Estimated by a model fitted to DFT

- h-BN, Be on B's site next to interstitial Co: surrogate HSE06 binding energy (positive if they attract) (Fermi level at the conduction band's bottom) 0.28 eV
- zinc-blende InP, complex of a boron atom occupying an indium site and phosphorus on the indium site: ML-HSE06 energy gain upon B_In(0) + P_In(+1) → B_In–P_In(+1) 0.12 eV
- bixbyite In2O3, nearest-neighbour configuration of substitutional S on the O site and Zr at a site normally held by In: ML-HSE06 (remark: shallow levels aren't counted) +7/+5 ionization level above the VBM 0.53 eV
- monoclinic HfO2, N interstitial immediately neighbouring a single N interstitial: ML-HSE06 (remark: shallow levels aren't counted) position of the -4/-6 level above the VBM 4.27 eV
- 2H-AlN, vacancy on the Al sublattice paired with one N atom in an interstitial position at nearest-neighbour distance: surrogate HSE06 (remark: shallow levels aren't counted) transition level for -2/-3 relative to the VBM 4.39 eV
- wurtzite GaN, nearest-neighbour pair of an interstitial Ni atom and Li at a site normally held by Ga: ML-HSE06 equilibrium binding energy at the conduction band's bottom 0.99 eV
- zinc-blende GaAs (F-43m), Al_Ga-Si_Ga pair: surrogate HSE06 fixed-charge binding energy (q = +1) -0.02 eV
- α-Al2O3, Co_i defect adjacent to an interstitial Co atom: ML-predicted HSE06 (remark: shallow levels aren't counted) position of the +1/0 level above the VBM 6.3 eV
- HfZrO4 (Pc), Mg at a site normally held by Hf immediately neighbouring substitutional Re on the Hf site, an ordered alloy: ML-estimated HSE06 (remark: shallow levels aren't counted) (+3/+1) level measured from the valence band maximum 0.63 eV
- monoclinic ZrO2 (P21/c), Zr vacancy beside Sr at a Zr site: surrogate HSE06 (remark: shallow levels aren't counted) E_C − ε(-2/-4) 3.01 eV
- HfSiO4 (I41/amd), complex of the Mg_Si substitutional defect and one Al atom in place of a host Hf atom at nearest-neighbour separation: ML-predicted HSE06 binding energy (Fermi level at the valence band's top) 0.93 eV
- beta-Si3N4, complex of a K interstitial and a Na atom at an interstitial site: ML-HSE06 binding energy (attraction positive) for K_i(+1) + Na_i(+1) → K_i–Na_i(+2) -0.43 eV
- 4H-SiC (P63mc), P substituting for Si directly beside Zn substituting for Si: ML-estimated HSE06 reaction energy gain for P_Si(+1) + Zn_Si(-2) → P_Si–Zn_Si(-1) 0.99 eV
- cubic Y2O3 (Ia-3), nearest-neighbour pair of an extra Mn atom between lattice sites and Ca occupying one Y site: estimated HSE06 binding energy (positive if they attract) (Ca_Y(-1) + Mn_i(-1) → Ca_Y–Mn_i(-2)) -0.1 eV
- zinc-blende SiGe (F-43m), C_i defect immediately neighbouring a single Sn atom replacing Si, an ordered alloy: ML-predicted HSE06 (remark: shallow levels aren't counted) transition level for +1/0 relative to the VBM 0.13 eV
- α-quartz SiO2, substitutional Li on the Si site with interstitial N as its nearest neighbour: estimated HSE06 energy gain upon Li_Si(-1) + N_i(+1) → Li_Si–N_i(0) 4.3 eV
- diamond-cubic Ge (Fd-3m), substitutional Pt on the Ge site in the first coordination shell of the Al-on-Ge substitution: ML-HSE06 (remark: shallow levels aren't counted) (0/-1) level measured from the valence band maximum 0.26 eV
- Cu2O, Sb interstitial in the +3 charge state, cuprite: ML-estimated r2SCAN activation energy for migration 0.84 eV
- InGaAs2 (P-4m2), Mn interstitial carrying total charge +3, ordered zinc-blende: ML-estimated HSE06 migration energy 0.88 eV
- MgO (Fm-3m), C_O with a neighbouring V_O, q = +2, rock-salt: ML-estimated r2SCAN migration enthalpy 2.85 eV
- zinc-blende GaP, complex of a Na atom at an interstitial site and interstitial Na: surrogate HSE06 (remark: shallow levels aren't counted) CBM-referenced depth of ε(+2/0) 0.09 eV
- silicon, As on Si's site next to interstitial Na: ML-estimated HSE06 binding energy (positive if they attract) (As_Si(+1) + Na_i(+1) + 2 e⁻ → As_Si–Na_i(0)) 0.09 eV
- zinc-blende GaSb, Ca on the Ga site paired with a Ga vacancy with charge -2: ML-r2SCAN hopping barrier for long-range diffusion 1.97 eV
- sphalerite-type CdTe, nearest-neighbour configuration of the La_Cd substitutional defect and As occupying one Cd site: surrogate HSE06 (remark: shallow levels aren't counted) +2/0 level relative to the VBM 0.87 eV
- sinoite (Si2N2O), one Na atom in place of a host Si atom and Mg occupying one Si site on neighbouring sites: ML-HSE06 (remark: shallow levels aren't counted) ε(-1/-2) above the valence band maximum 2.38 eV
- wurtzite ZnO (P63mc), As substituting for O next to substitutional Y on the Zn sublattice: surrogate HSE06 binding energy (positive if they attract) (As_O(+1) + Y_Zn(+1) → As_O–Y_Zn(+2)) -0.34 eV
- zircon-type ZrSiO4, complex of Cl on the O sublattice and W occupying one Zr site at nearest-neighbour separation: ML-estimated HSE06 binding energy of the complex formed via Cl_O(+1) + W_Zr(+2) → Cl_O–W_Zr(+3) -0.44 eV
- β-Ga2O3, Li substituting for Ga paired with a Cl atom at an interstitial site: ML-HSE06 (remark: shallow levels aren't counted) E_C − ε(+1/0) 2.95 eV